Estimates, from a fitted model

# ML-estimated refractive index; ML-estimated energy gap [eV]; ML-estimated volume per atom [Å³/atom]; ML-estimated heat of formation [eV atom⁻¹]; ML-estimated linear expansion coefficient [10⁻⁶/K]
SrCu(CO3)2: 1.72 3.07 11.9 -1.9 14.1
yttrium ruthenium cobalt sulfide (Y2RuCoS6): 3.05 0.64 18.6 -1.4 11.6
K2Ca2V4S3O22: 1.80 2.61 13.8 -2.3 13.2
P4/mbm Pb2C0.92Ti0.08Cl2O3: 2.11 3.70 18.5 -1.4 22.9
MnH4(BrO)2: 1.72 5.09 14.6 -1.1 26.4
Ca(SbF6)F: 1.32 5.78 16.4 -3.0 14.6
Pb2SiCl2O3: 2.03 4.06 19.4 -1.9 17.8
Ni2P2S5: 2.93 1.36 18.2 -0.41 13.5
terbium indium rhodium oxide (TbInRh4O9): 2.80 1.59 11.5 -1.6 7.5
rubidium terbium lead oxide (Rb2Tb2PbO5): 2.01 3.28 18.5 -2.6 11.7
DyI3O12: 1.86 3.38 14.8 -0.75 20.9
dysprosium titanium molybdenum oxide (Dy2Ti3MoO12): 2.27 3.14 11.8 -3.2 7.8
K0.9Na0.1FeS2O8: 1.69 2.58 13.6 -1.8 14.3
Ga2STe2: 2.90 1.53 28 -0.66 10.4
ZnH6I2O2: 1.72 4.45 16.8 -0.79 27.6
rubidium gallium oxide (Rb3GaO3): 1.68 3.89 20 -1.8 22.2
Cs2B6SO13: 1.55 6.51 13.6 -2.4 24.0
Tl3FeSb3BrF24: 1.54 2.61 16.8 -2.2 22.8
BeAl0.6Fe0.4SiO5H: 1.68 3.79 9.5 -2.7 5.4
Ba2Na4Ti2MoO11: 1.90 3.32 14.5 -2.7 15.5
K2GeSe3: 2.07 2.28 31 -1.0 28.4
KHoSe2: 2.32 3.17 28 -2.0 16.3
MgNb2Mn3O9: 2.16 2.65 11.4 -2.6 8.4
barium zinc sulfide (BaZnS2): 2.28 3.40 24 -1.7 15.5
MnBiIO2: 2.45 2.20 20 -1.3 14.0
H6Li0.98N3Na2Ti0.02: 1.58 3.69 9.7 -0.39 27.2
potassium sodium aluminum chloride (K2NaAlCl6): 1.59 6.84 25 -2.2 34.3
RbY(WO4)2: 2.03 4.26 13.5 -2.7 10.2
Na3CoAsCO7: 1.62 3.36 12.1 -1.8 21.0
Mn0.978Fe0.016Zn0.0024Mg0.0036CO3: 1.77 4.70 10.3 -1.8 12.7
lanthanum gallium oxide (La3GaO6): 1.97 5.09 15.8 -3.4 10.4
gallium iron calcium oxide (GaFeCaO4): 1.99 2.45 12.6 -2.4 8.1